Machine-learning estimates, not calculations

## hexagonal La2O3, interstitial Co atom in the +2 charge state
estimated HSE06 results
migration energy: 0.91 eV